These calculated values have been blurred a little, so none is exact

1. m-hafnium oxide, Mg-on-Hf substitution neighboring a H interstitial defect (Mg_{Hf}–Hᵢ): approximate HSE06 hybrid DFT binding energy of the complex for Mg_{Hf}²⁻ + Hᵢ¹⁺ ⇌ (Mg_{Hf}-Hᵢ)¹⁻ (positive means attraction) 1.19 eV
2. magnesium oxide, Ti-on-Mg substitution neighboring an O monovacancy (TiMg–VO): approximate HSE06 hybrid DFT binding energy of the complex for Ti_{Mg}¹⁺ + V_{O}⁰ ⇌ (Ti_{Mg}-V_{O})¹⁺ (positive means attraction) 0.28 eV
3. cubic Y2O3 (space group Ia-3), F on O's site next to N on O's site: approximate HSE06 hybrid DFT binding energy of the complex for F_{O}¹⁺ + N_{O}²⁺ ⇌ (F_{O}-N_{O})³⁺ (positive means attraction) -0.35 eV
4. α-quartz SiO2 (space group P3221), S on O's site next to interstitial Na: approximate HSE06 hybrid DFT (remark: S_O–Na_i(+3) may not be converged; the host may rearrange around S_O–Na_i(+3); S_O(+2) may not be converged; the host may rearrange around S_O(+2)) binding energy of the complex for S_{O}²⁺ + Naᵢ¹⁺ ⇌ (S_{O}-Naᵢ)³⁺ (positive means attraction) -2 eV
5. α-alumina, C-on-Al substitution neighboring an Al monovacancy (CAl–VAl): approximate HSE06 hybrid DFT (remark: C_Al–v_Al(-4) may not be converged; v_Al can rearrange into a lower defect) binding energy of the complex for C_{Al}¹⁻ + V_{Al}³⁻ ⇌ (C_{Al}-V_{Al})⁴⁻ (positive means attraction) -0.36 eV
6. cubic boron nitride (space group F4̄3m, cubic), Mg-on-B substitution neighboring an O-on-N substitution (MgB–ON): approximate HSE06 hybrid DFT binding energy of the complex for Fermi level at the conduction band minimum (positive means attraction) 1.44 eV
7. cubic boron arsenide (space group F4̄3m, cubic), H interstitial defect neighboring a H interstitial defect (Hᵢ–Hᵢ): approximate HSE06 hybrid DFT binding energy of the complex for Fermi level at the conduction band minimum (positive means attraction) 0.42 eV
8. monoclinic zirconia (space group P2₁/c, monoclinic), Ge-on-Zr substitution neighboring a Ti-on-Zr substitution (GeZr–TiZr): approximate HSE06 hybrid DFT binding energy of the complex for neutral defects (positive means attraction) 0.56 eV
9. silicon, substitutional As dopant neighboring a substitutional B dopant (AsSi–BSi): approximate HSE06 hybrid DFT binding energy of the complex for neutral defects (positive means attraction) 1.21 eV
10. 4H-silicon carbide, F-on-C substitution neighboring a Ge-on-Si substitution (FC–GeSi): approximate HSE06 hybrid DFT binding energy of the complex for neutral defects (positive means attraction) 0.31 eV
11. zinc selenide, Al-on-Zn substitution neighboring a Se monovacancy (AlZn–VSe): approximate HSE06 hybrid DFT (remark: the host may rearrange around Al_Zn–v_Se(-1)) binding energy of the complex for Fermi level at the conduction band minimum (positive means attraction) 0.81 eV
12. wurtzite GaN (space group P63mc), Ge on Ga's site next to S on N's site: approximate HSE06 hybrid DFT binding energy of the complex for Fermi level at the valence band maximum (positive means attraction) -0.51 eV